Neural-network predictions for possibly hypothetical materials (not first-principles results):

(10-11)-oriented MnTe3V surface (space group No. 148) / ML-r²SCAN+rVV10 / workfunction: 5.12 eV
(321)-oriented Ca6Ir2N surface (space group No. 225) / ML-r2SCAN / workfunction: 2.81 eV
(0001)-oriented Ir2O6Y surface (space group No. 162) / ML-r²SCAN+rVV10 / workfunction: 4.91 eV
(100)-oriented Pt4Si12Sr surface (space group No. 204) / ML-r2SCAN / workfunction: 4.30 eV